compound	theory	result
HfO2 (001) [Pbca] covered by CdSe (110) [F-43m]	ML-r²SCAN+rVV10 with HSE06 band edges	VBM of CdSe relative to HfO2 2.55 eV
CuAu(101) on Zr-ended CaZrO3(010) (orthorhombic perovskite structure)	ML-r²SCAN+rVV10 with HSE06 band edges	n-SBH 2.53 eV